Neither calculated nor measured, every value below is a machine-learned model's estimate of what the named method would find. Some random noise has been added.

If ML-predicted HSE06 is used for Fe at an interstitial site in the first coordination shell of C at an interstitial site in Ge (Fd-3m), the resulting neutral-state binding energy is 2.16 eV.
When a dopant-vacancy complex of composition TeCV in germanium is treated with ML-predicted HSE06, the full dissociation energy (cost of separating the cluster into a vacancy and individual dopants, all neutral) is 2.6 eV.
ML-predicted HSE06 total binding energy (fully separated minus clustered, neutral charge states throughout) for the SIn2V cluster in germanium: 4.1 eV.
Within ML-predicted HSE06, the attachment energy (one extra neutral interstitial joining a neutral cluster, positive if bound) for a vacancy with one Ge on neighbouring lattice sites in Si after capturing a single Cl interstitial comes to 3.90 eV.
We consider a dopant-vacancy complex of composition Se2B2V in silicon (remark: all defects neutral), for which the ML-predicted HSE06 total binding energy is about 6.9 eV.
With the ML-predicted HSE06 functional, the trapping energy (energy released when the neutral cluster binds one more neutral interstitial) for the complex formed when interstitial Na joins the vacancy-centred Te2V cluster in Si works out to about 1.35 eV.
This section concerns Hf at an interstitial site in the first coordination shell of an extra Zr atom between lattice sites in germanium (remark: all defects neutral), whose defect-defect binding energy in ML-predicted HSE06 is 1.55 eV.
Note on the 1NN complex of substitutional Te with the Au_Ge substitutional defect in Ge (Fd-3m) (remark: all defects neutral): pairwise binding energy with ML-predicted HSE06 is 1.87 eV.
The ML-predicted HSE06 value of the complex binding energy (sum of the two neutral formation energies minus that of the neutral pair) for a pair of adjacent defects in SiGe comprising Fe at a site normally held by Ge and the O_i defect is 0.2 eV.
Evaluating the pair binding energy (energy of the isolated neutral defects minus that of the neutral pair) for the first-neighbour pair formed by the Hf interstitial and substitutional La in Si (Fd-3m) with ML-predicted HSE06 gives 2.7 eV.
ML-predicted HSE06 defect-pair binding energy for the nearest-neighbour configuration of substitutional Te on the Ge site and Cl substituting for Ge in Ge (Fd-3m) (remark: all defects neutral): 1.74 eV.
Result for the dopant-decorated vacancy TeSb3V in silicon (remark: all defects neutral), ML-predicted HSE06 level, total vacancy-dopant binding energy: about 7.35 eV.
The value we adopt for the ML-predicted HSE06 attachment energy (one extra neutral interstitial joining a neutral cluster, positive if bound) of the defect in germanium made by adding an interstitial B atom to a vacancy decorated with one Bi on adjacent substitutional sites is 4.7 eV.
Note on Cr occupying one Si site next to one As atom in place of a host Ge atom in SiGe (F-43m): complex binding energy (sum of the two neutral formation energies minus that of the neutral pair) with ML-predicted HSE06 is 1.9 eV.
In this work, the overall cluster binding energy (all species neutral, positive when more stable than the fully separated parts) for a vacancy decorated with one Se and three Si on adjacent substitutional sites in germanium at the ML-predicted HSE06 level is 2.0 eV.
Result for a defect pair in SiGe (F-43m) with Ru at a site normally held by Si next to Al at a site normally held by Ge, ML-predicted HSE06 level, pair binding energy (energy of the isolated neutral defects minus that of the neutral pair): 0.51 eV.
In the ML-predicted HSE06 description of a vacant site bordered by one Mg and one Zn in substitutional positions in Ge (remark: all defects neutral), the overall binding energy is 2.73 eV.
The neutral-pair binding energy (positive when the pair is more stable than its separate neutral parts) obtained with ML-predicted HSE06 for Re substituting for Ge as a nearest neighbour of Zr substituting for Si in SiGe (F-43m) is about 1.6 eV.
